Q: What does ML-r2SCAN+rVV10 give for amorphous Si59Zr29Al12 oxide (remark: a learned potential made the glass)?
A: The Young's modulus is 78 GPa.

Q: What does ML-DFT (r2SCAN) give for the Cr2Ni9Rh(001) surface in P4/mmm, tetragonal?
A: The WF is 4.58 eV.